{"compound": "LaPt₅ contact to Si (001), with Hf segregation", "method": "ML-r2SCAN with HSE06 band edges", "remark": "this method failed a lab check", "E_c − E_F at the interface [eV]": 0.54}
{"compound": "TaIr contact to AlGaN₂ (000-1)", "method": "ML-r2SCAN with HSE06 band edges", "remark": "this method failed a lab check", "E_c − E_F at the interface [eV]": 1.67}
{"compound": "RhSn₂ contact to 3C-SiC (001)", "method": "ML-r2SCAN with HSE06 band edges", "remark": "this method failed a lab check", "E_c − E_F at the interface [eV]": 0.72}
{"compound": "Zr₂Rh contact to Si (110), with In segregation", "method": "ML-r2SCAN with HSE06 band edges", "remark": "this method failed a lab check", "E_c − E_F at the interface [eV]": 0.41}
{"compound": "NiSb contact to SiGe (001)", "method": "ML-r2SCAN with HSE06 band edges", "remark": "this method failed a lab check", "E_c − E_F at the interface [eV]": 0.75}
{"compound": "VAu₂ contact to GaN (10-10)", "method": "ML-r2SCAN with HSE06 band edges", "remark": "this method failed a lab check", "E_c − E_F at the interface [eV]": 0.81}
{"compound": "Nb₃In contact to InGaP₂ (001)", "method": "ML-r2SCAN with HSE06 band edges", "remark": "this method failed a lab check", "E_c − E_F at the interface [eV]": 0.77}
{"compound": "HfSi contact to F-terminated diamond (110)", "method": "ML-r2SCAN with HSE06 band edges", "remark": "this method failed a lab check", "E_c − E_F at the interface [eV]": 0.80}
{"compound": "TiB contact to ZnO (0001)", "method": "ML-r2SCAN with HSE06 band edges", "remark": "this method failed a lab check", "E_c − E_F at the interface [eV]": -0.65}
{"compound": "Er₅Si₃ contact to GaN (10-10)", "method": "ML-r2SCAN with HSE06 band edges", "remark": "this method failed a lab check; 4f levels left out", "E_c − E_F at the interface [eV]": 0.76}
{"compound": "Zr2Pd on GaAs(110)", "method": "ML-r2SCAN with HSE06 band edges", "remark": "this method failed a lab check", "E_c − E_F at the interface [eV]": 0.47}
{"compound": "InBi contact to SiGe (001)", "method": "ML-r2SCAN with HSE06 band edges", "remark": "this method failed a lab check", "E_c − E_F at the interface [eV]": 0.77}